Estimated by a model fitted to DFT

formula; symmetry; case; functional; remark; result
zinc-blende GaP; -; Hf_Ga-Cr_i complex; surrogate HSE06; -; binding energy at E_F = the valence band's top -0.35 eV
MgO; Fm-3m; vacancy-mediated As diffusion, rock-salt, on O's site, paired with a vacancy of O, charge +1; estimated r2SCAN; -; diffusion barrier 3.19 eV
ferroelectric orthorhombic HfO2; -; F on O's site next to interstitial Na; surrogate HSE06; -; binding energy for F_O(-1) + Na_i(+1) → F_O–Na_i(0) 0.57 eV
4H-SiC; -; interstitial Cl next to interstitial N; ML-estimated HSE06; -; defect-pair binding energy for Cl_i(+1) + N_i(-1) → Cl_i–N_i(0) 2.22 eV
α-Al2O3; -; F on O's site next to Sc on Al's site; ML-estimated HSE06; shallow levels aren't counted; transition level above valence band (+1/-1) 6.97 eV
cubic Sc2O3; -; C_Sc-F_O complex; estimated HSE06; -; binding energy (attraction positive) for C_Sc(+1) + F_O(+1) → C_Sc–F_O(+2) 0.65 eV
bulk 2H-MoS2; -; Re substituting for Mo next to Ta at a Mo site; estimated HSE06; shallow levels aren't counted; 0/-1 level below the conduction band minimum 0.02 eV
α-SnO; -; nearest-neighbour configuration of a single F atom replacing O and interstitial Co; ML-estimated HSE06; -; binding energy for F_O(+1) + Co_i(+1) → F_O–Co_i(+2) -0.16 eV
orthorhombic Si2N2O; -; first-neighbour pair formed by a single Re atom replacing Si and the Si monovacancy; ML-HSE06; -; binding energy (positive if they attract) (Fermi level at the valence band's top) -0.75 eV
rhombohedral LaAlO3; -; Ba_La-H_i complex; surrogate HSE06; shallow levels aren't counted; ε(+2/+1) above the valence band maximum 0.08 eV
Y3Al5O12; Ia-3d; Mo_int with charge +3, garnet; ML-predicted r2SCAN; -; migration barrier 1.45 eV
bixbyite In2O3; Ia-3; nearest-neighbour configuration of the Be interstitial and Si occupying one In site; surrogate HSE06; -; binding energy for all-neutral constituents 0.13 eV